Values estimated by a neural network (not first-principles results).

Calculations on Zr2Ga on AlGaAs2(001) with ML-DFT-r2SCAN yield a specific interfacial energy of -0.06 J m-2. Calculations on Zr2Ni on diamond(110) with ML-DFT-r2SCAN yield a specific interfacial energy of 2.89 J m-2. With ML-DFT-r2SCAN, we obtain for a Ti3Au/SiGe (001) Schottky contact a specific interfacial energy of 0.05 J m-2. Calculations on a Pb/AlGaAs2 (110) Schottky contact with ML-DFT-r2SCAN yield a specific interfacial energy of 0.65 J m-2.